Within ML-DFT-r2SCAN, Ir13Ga12Si16 (Pm-3m) is found to have a modulus of elasticity in shear of 60 GPa.
Within ML-r2SCAN+rVV10, Al2InGa (Pm-3m) is found to have a modulus of elasticity in shear of 13.4 GPa.
Within ML-DFT-r2SCAN, YTa2AgN (P4/mmm) is found to have a modulus of elasticity in shear of 79 GPa.
Within ML-r2SCAN+rVV10, Y8Ge2Sb2Te5Se (R3m) is found to have a modulus of elasticity in shear of 37.1 GPa.